All results below come from a machine-learned surrogate that estimates what the named method would give; none is a calculation or measurement. Some random noise has been added.

Surrogate DFT-HSE06 | the Hf_{i}-Zr_{i} associate in alpha-quartz silica (P3_221) | E_bind (> 0 is attractive) for neutral pair from neutral constituents | 0.93 eV
Note that the surrogate DFT-HSE06 binding energy of the complex for neutral pair from neutral constituents (> 0 is attractive) for a pair made of interstitial Ru and interstitial Ag in zinc blende GaAs (F-43m, cubic) is 0.6 eV.
Evaluating the binding energy for neutral pair from neutral constituents (> 0 is attractive) for a nearest-neighbor Co_{Zn}–Na_{Zn} pair in zinc-blende ZnS with surrogate DFT-HSE06 gives 3.4 eV.
The pair binding energy (neutral pair from neutral constituents, positive if bound) for a nearest-neighbor Se_{As}–N_{As} pair in cubic BAs, according to surrogate DFT-HSE06, is 1.19 eV.
Note on the Nb$_\text{i}$–Ni$_\text{i}$ center in 2H-tungsten disulphide: binding energy E$_b$ (neutral pair from neutral constituents, energy cost of separating the pair) with surrogate DFT-HSE06 is about 0.69 eV.
Checked the surrogate DFT-HSE06 E_b (neutral defects, > 0 is attractive) for the Se(P)-In(Ga) associate in zinc-blende GaP and got about 0.85 eV.
Within the surrogate DFT-HSE06 approximation, the E_bind (energy cost of separating the pair) for neutral defects for Cr on Al's site next to interstitial Mo in rhombohedral LaAlO3 (R-3c) takes the value 1.77 eV.
According to surrogate DFT-HSE06, the association energy (energy released on pairing, with all species neutral) for Fe occupying one Te site directly beside one Fe atom in place of a host Te atom in 1L-MoTe<sub>2</sub> equals about 0.5 eV.
For a complex of a single Ni adatom and the Pd adatom at nearest-neighbour separation in 1L-WS<sub>2</sub> (remark: all defects neutral), surrogate DFT-HSE06 gives the pair binding energy as about 1.5 eV.
Within the surrogate DFT-HSE06 approximation, the complex binding energy (positive = bound) for neutral pair from neutral constituents for the Pt_i-Co_i associate in rhombohedral LaAlO3 (R-3c, No. 167) takes the value about 1.1 eV.
We report the surrogate DFT-HSE06 binding energy of the complex (neutral defects, positive = bound) for a vacancy of La next to interstitial C in rhombohedral LaAlO3 (R-3c) as 3.9 eV.
The binding energy of the complex for neutral defects (positive if bound) obtained with surrogate DFT-HSE06 for a defect pair of a carbon interstitial defect and a hafnium interstitial defect in beta-gallium sesquioxide (C2/m) is about 1.08 eV.
Entry for manganese in an interstitial position complexed with carbon in an interstitial position in MgO (No. 225): surrogate DFT-HSE06 pairing energy (positive means attraction) for neutral pair from neutral constituents = 6.3 eV.
The entry for a complex of Pd replacing Si and interstitial Mo in zircon-type hafnium orthosilicate records the surrogate DFT-HSE06 binding energy of the complex (energy released on pairing) for neutral defects as about 8.6 eV.
We report the surrogate DFT-HSE06 binding energy (positive if they attract) (between neutral defects) for a beryllium substitutional on gallium neighboring a calcium substitutional on gallium ($\mathrm{Be_{Ga}}$–$\mathrm{Ca_{Ga}}$) in cubic GaAs as 0.4 eV.
If surrogate DFT-HSE06 is used for a vacancy of O next to Na on Zn's site in InGaZnO4 (P2/m, an ordered alloy), the resulting binding energy (positive if they attract) (between neutral defects) is 2.59 eV.
Result for a single O atom replacing S immediately neighbouring a single Y atom replacing Mo in 1L-MoS<sub>2</sub>, surrogate DFT-HSE06 level, complex binding energy (sum of the two neutral formation energies minus that of the neutral pair): 0.70 eV.
At the surrogate DFT-HSE06 level, the binding energy (positive if they attract) (between neutral defects) for H substituting for O complexed with Sr substituting for Al in corundum (Al2O3) is about 2.1 eV.
